Machine-learning estimates, not calculations

Within ML-HSE06, I substituting for C and a single C interstitial on neighbouring sites in 4H-SiC (space group P63mc) is found to have a binding energy (positive if they attract) (between neutral defects) of 2.95 eV.
Within surrogate HSE06, O on Ti's site next to interstitial Li in rutile TiO2 is found to have a pair binding energy at total charge +3 of 0.54 eV.
Within estimated HSE06, a complex of Re on the Hf site and substitutional Si on the Hf sublattice in baddeleyite-type HfO2 is found to have a binding energy (Fermi level at mid-gap) of 0.33 eV.
Within ML-predicted HSE06, diffusing Sn interstitials in the 0 charge state in Cu2O (cuprite) is found to have a hopping barrier for long-range diffusion of 0.49 eV.